{"compound": "Na3RuH7", "space_group": "Fd-3m", "method": "ML-r²SCAN", "estimated gap slope with log volume [eV]": -0.96}
{"compound": "tetragonal Sc2TeO6 (scandium tellurate)", "space_group": "#136", "method": "ML-r²SCAN", "estimated gap slope with log volume [eV]": -5.54}
{"compound": "SnBr2", "space_group": "Pnma", "method": "ML-r2SCAN+rVV10", "estimated gap slope with log volume [eV]": 1.27}
{"compound": "orthorhombic CrYSe3", "space_group": "#62", "method": "ML-r²SCAN", "estimated gap slope with log volume [eV]": 1.05}
{"compound": "tetragonal Gd4SrON4", "space_group": "#87", "method": "ML-r²SCAN", "estimated gap slope with log volume [eV]": 2.33}
{"compound": "triclinic Cd2Zn4SbP3Se16", "space_group": "#2", "method": "ML-r²SCAN", "estimated gap slope with log volume [eV]": 0.85}
{"compound": "triclinic C2F8MnN10", "space_group": "#2", "method": "ML-r2SCAN+rVV10", "estimated gap slope with log volume [eV]": 0.60}
{"compound": "Sr3VO5", "space_group": "Pnma", "method": "ML-r²SCAN", "estimated gap slope with log volume [eV]": 0.41}
{"compound": "orthorhombic Er2TeS2", "space_group": "#71", "method": "ML-r2SCAN+rVV10", "remark": "4f levels left out", "estimated gap slope with log volume [eV]": 3.00}
{"compound": "orthorhombic LaSiP2F", "space_group": "#29", "method": "ML-r²SCAN", "estimated gap slope with log volume [eV]": 2.25}
{"compound": "Pb(NH2)Cl", "space_group": "Pmma", "method": "ML-r2SCAN+rVV10", "estimated gap slope with log volume [eV]": 1.13}
{"compound": "CaGeCO5", "space_group": "C2/c", "method": "ML-r²SCAN", "estimated gap slope with log volume [eV]": -8.92}
{"compound": "C14H11N5", "space_group": "P-1", "method": "ML-r2SCAN+rVV10", "estimated gap slope with log volume [eV]": 1.26}
{"compound": "monoclinic C10H10N2O2Cr", "space_group": "#9", "method": "ML-r2SCAN+rVV10", "estimated gap slope with log volume [eV]": 0.60}
{"compound": "MnCr8Sn2P8O34", "space_group": "R-3", "method": "ML-r2SCAN+U", "estimated gap slope with log volume [eV]": -1.69}